Approximate values from a learned model for known or invented materials.

crystal  symmetry  system  theory  monoisotopic lattice thermal conductivity [W/m-K]
BaCo2GeO6  C2/m  at 300 K  ML-r2SCAN+U  15